Estimated by a model fitted to DFT

ML-estimated HSE06 hybrid DFT run on β-gallium(III) oxide (space group C2/m, no. 12), Be in an interstitial position paired with Si substituting for Ga (Be_i–Si_Ga) finished: binding energy Eb (Si_Ga[+1] + Be_i[0] -> (Si_Ga–Be_i)[+1], positive if bound) = 0.06 eV
ML-HSE06 hybrid DFT run on aluminum oxide (space group R-3c, no. 167), diffusion of the Cu_Al-Vac_Al complex, corundum, q=-5 finished: migration barrier = 2.2 eV
estimated HSE06 hybrid DFT run on monoclinic hafnia, vacant Hf site paired with Cd substituting for Hf (VHf–CdHf) (remark: shallow levels aren't counted) finished: (-1/-2) thermodynamic transition level above the valence band edge = 1.55 eV
ML-estimated r2SCAN meta-GGA run on titanium monocarbide (space group Fm-3m, no. 225), diffusion of the Ta_Ti-Vac_Ti complex, rock-salt finished: migration barrier = 5.03 eV